Task: estimate the ML-DFT-r2SCAN result for the interface between Ta3Fe and a-Al2O3, with 7 interfacial O atoms per nm² (remark: a learned potential made the glass).
Answer: unrelaxed W_sep 2.08 J/m^2

Q: What does ML-DFT-r2SCAN give for the interface between Zn3Ga and a-ZrO2 (remark: a learned potential made the glass)?
A: The unrelaxed W_sep is 0.82 J/m^2.

Q: What does ML-DFT-r2SCAN give for the interface between crystalline NbWC2 and a-SiO2 (remark: a learned potential made the glass)?
A: The unrelaxed W_sep is 0.72 J/m^2.

Q: What does ML-DFT-r2SCAN give for crystalline Co3AlN4 on amorphous Al2O3 with 4.5 O/nm² between them (remark: a learned potential made the glass)?
A: The unrelaxed W_sep is 2.81 J/m^2.

Q: What does ML-DFT-r2SCAN give for the interface between Sn3W and a-HfO2 (remark: a learned potential made the glass)?
A: The unrelaxed W_sep is 0.48 J/m^2.

Q: What does ML-DFT-r2SCAN give for the interface between PtSi3 and a-ZrO2 (remark: a learned potential made the glass)?
A: The unrelaxed W_sep is 2.27 J/m^2.

Q: What does ML-DFT-r2SCAN give for the interface between largely disordered Sr3Al and a-ZrO2, with 4.5 interfacial O atoms per nm² (remark: a learned potential made the glass)?
A: The unrelaxed W_sep is 3.45 J/m^2.

Q: What does ML-DFT-r2SCAN give for the interface between La3Ta and a-Al2O3, with 2 interfacial O atoms per nm² (remark: a learned potential made the glass)?
A: The unrelaxed W_sep is 3.26 J/m^2.

Q: What does ML-DFT-r2SCAN give for the interface between largely disordered La3Ni and a-Al2O3, with 2 interfacial O atoms per nm² (remark: a learned potential made the glass)?
A: The unrelaxed W_sep is 3.71 J/m^2.

Task: estimate the ML-DFT-r2SCAN result for the interface between PtTi and a-Al2O3, with 7 interfacial O atoms per nm² (remark: a learned potential made the glass).
Answer: unrelaxed W_sep 3.12 J/m^2

Task: estimate the ML-DFT-r2SCAN result for the interface between Be3Ir and a-SiO2 (remark: a learned potential made the glass).
Answer: unrelaxed W_sep 2.39 J/m^2

Q: What does ML-DFT-r2SCAN give for the interface between Si3Nb and a-Al2O3 (remark: a learned potential made the glass)?
A: The unrelaxed W_sep is 1.32 J/m^2.

Task: estimate the ML-DFT-r2SCAN result for the interface between SbTi and a-HfO2 (remark: a learned potential made the glass).
Answer: unrelaxed W_sep 1.41 J/m^2

Task: estimate the ML-DFT-r2SCAN result for the interface between largely disordered BaTi and a-ZrO2 (remark: a learned potential made the glass).
Answer: unrelaxed W_sep 3.59 J/m^2

Q: What does ML-DFT-r2SCAN give for the interface between largely disordered PbRh and a-Al2O3, with 4.5 interfacial O atoms per nm² (remark: a learned potential made the glass)?
A: The unrelaxed W_sep is 2.04 J/m^2.

Task: estimate the ML-DFT-r2SCAN result for the interface between crystalline IrMo and a-ZrO2 (remark: a learned potential made the glass).
Answer: unrelaxed W_sep 2.99 J/m^2

Q: What does ML-DFT-r2SCAN give for the interface between CuSi and a-Al2O3 (remark: a learned potential made the glass)?
A: The unrelaxed W_sep is 1.20 J/m^2.

Q: What does ML-DFT-r2SCAN give for the interface between crystalline trinickel aluminide and a-Al2O3 (remark: a learned potential made the glass)?
A: The unrelaxed W_sep is 1.51 J/m^2.

Q: What does ML-DFT-r2SCAN give for the interface between largely disordered AlHf and a-HfO2 (remark: a learned potential made the glass)?
A: The unrelaxed W_sep is 3.21 J/m^2.

Q: What does ML-DFT-r2SCAN give for Ru3Mg on amorphous HfO2 (remark: a learned potential made the glass)?
A: The unrelaxed W_sep is 2.61 J/m^2.

Q: What does ML-DFT-r2SCAN give for the interface between RuHf and a-Al2O3 (remark: a learned potential made the glass)?
A: The unrelaxed W_sep is 3.01 J/m^2.

Q: What does ML-DFT-r2SCAN give for the interface between crystalline HfWC2 and a-HfO2, with 4.5 interfacial O atoms per nm² (remark: a learned potential made the glass)?
A: The unrelaxed W_sep is 3.34 J/m^2.

Task: estimate the ML-DFT-r2SCAN result for ReSi3 on amorphous ZrO2 (remark: a learned potential made the glass).
Answer: unrelaxed W_sep 1.89 J/m^2

Task: estimate the ML-DFT-r2SCAN result for the interface between largely disordered WCa and a-SiO2 (remark: a learned potential made the glass).
Answer: unrelaxed W_sep 3.36 J/m^2